Estimates, from a fitted model

The ML-estimated lattice constant of Ti₆BC₂ (P-62m) is close to 6.60 Å.

The ML-estimated shear modulus μ of La4BeFe2O10 is close to 72 GPa.

The ML-estimated atomic volume of Ba₅Gd₈Hg₄O₂₁ (barium gadolinium mercury oxide) is close to 15.77 Å^3.

The ML-estimated thermal conductivity of LaSe2Tl is close to 0.89 W/(m K).